ML-r2SCAN+U predicts that Ca7Cu8NiO16 in #9 has a mean field temperature of 243 K. ML-DFT (r2SCAN) predicts that Y3Ag2Ga in #164 has a highest plasma frequency of 3.28 eV.